Machine-learning estimates (not calculations).

formula  space group  functional  conduction-band effective mass [m_0]
tetragonal At1 Gd1 O4 Tl2  #123  ML-DFT (r2SCAN)  0.185
hexagonal O4 Sn3 Sr1  #190  ML-r²SCAN+rVV10, without spin-orbit coupling, over all directions  0.59
tetragonal Se3 Sn1 Tl4  #130  ML-r²SCAN+rVV10  0.236
monoclinic H1 Mn1 O5 S1  #15  ML-r²SCAN+U  2.9
triclinic Cl9 Cu1 K1 Na1 Pu1 Sc1  #1  ML-r²SCAN+U+rVV10  30
triclinic Cu1 Na15 Nb1 O48 Ta15  #1  ML-r²SCAN, over all directions  1.06
triclinic C15H16ClN3O4  #2  ML-r²SCAN+rVV10  8.7
hexagonal N5 W1 Y3  #186  ML-HSE06 with spin-orbit coupling where it matters, over all directions  0.95